Machine-learned estimates follow: all values approximate what the named method would give, and none is a calculation or measurement. Some random noise has been added.

Question: For an extra B atom between lattice sites trapped by the vacancy-centred Ge2V cluster in silicon, what is the interstitial detachment energy (cost of moving the added interstitial far from the cluster, all species neutral) in ML-estimated HSE06? Answer: 7.2 eV.
Estimated neutral-interstitial binding energy for the Mn_i defect held at a dopant-vacancy complex of composition MgV in silicon (ML-estimated HSE06): 2.4 eV.
Checked the ML-estimated HSE06 interstitial-to-cluster binding energy for a single B interstitial bound to the S3V cluster in germanium (remark: all defects neutral) and got 2.0 eV.
Question: For the S_i defect attached to the vacancy-dopant cluster Ge3V in Si (Fd-3m) (remark: all defects neutral), what is the interstitial trapping energy in ML-estimated HSE06? Answer: about 4.95 eV.
Going by ML-estimated HSE06, the total neutral-cluster binding energy for a vacancy with four Ga on neighbouring lattice sites in Ge should be 2.2 eV.
In this work, the binding energy of the added interstitial for a monovacancy with three Sn substituted in its first shell in silicon after capturing the Ni interstitial (remark: all defects neutral) at the ML-estimated HSE06 level is 1.5 eV.
[ML-estimated HSE06] The interstitial trapping energy (energy before capture minus energy after, neutral charge states throughout) for the defect in silicon made by adding an extra Ti atom between lattice sites to the vacancy-centred Bi4V cluster is 0.7 eV.
For a system consisting of the complex formed when one Ti atom in an interstitial position joins a vacant site bordered by one C in substitutional positions in Ge (remark: all defects neutral), the ML-estimated HSE06 stepwise interstitial binding energy is about 4.6 eV.
With the ML-estimated HSE06 functional, the binding energy (energy released when two neutral defects form a neutral pair) for a complex of the F_i defect and the Hf-on-Ge substitution at nearest-neighbour separation in SiGe (F-43m) works out to 1.76 eV.
We consider germanium containing an extra Ru atom between lattice sites attached to a complex of one vacancy and two P on adjoining lattice sites, for which the ML-estimated HSE06 capture energy (drop in energy on adding one neutral interstitial to the neutral cluster) is 4.3 eV.
With exchange and correlation described by ML-estimated HSE06, the incremental interstitial binding energy for a vacancy decorated with three B on adjacent substitutional sites in silicon after capturing a single Nb interstitial (remark: all defects neutral) is 4.4 eV.
Next is a pair of adjacent defects in germanium comprising interstitial C and the W interstitial, where ML-estimated HSE06 puts the pair binding strength (energy by which the neutral pair lies below its separate neutral constituents) at about 2.3 eV.
ML-estimated HSE06 puts the binding energy (energy released when two neutral defects form a neutral pair) for interstitial Na and Mn substituting for Si side by side in silicon at 1.3 eV.
ML-estimated HSE06 | interstitial Ru with the Ni-on-Ge substitution as its nearest neighbour in SiGe (F-43m) (remark: all defects neutral) | defect-defect binding energy | about 1.9 eV
The ML-estimated HSE06 number for the trap binding energy (last interstitial only, all species neutral, positive if trapped) of a vacant site bordered by two S in substitutional positions in Si (Fd-3m) after capturing the O_i defect is 3.0 eV.
Note on a single vanadium interstitial trapped by a monovacancy with three Si substituted in its first shell in germanium: trap binding energy (last interstitial only, all species neutral, positive if trapped) with ML-estimated HSE06 is 3.9 eV.
The binding energy obtained with ML-estimated HSE06 for the first-neighbour pair formed by the V_Si defect and vanadium at a site normally held by Ge in SiGe, ordered as zinc blende (the real alloy is random) (remark: all defects neutral) is 2.56 eV.
ML-estimated HSE06 | a vacancy with three Se and one Te on neighbouring lattice sites in silicon (remark: all defects neutral) | total binding energy | 10.9 eV
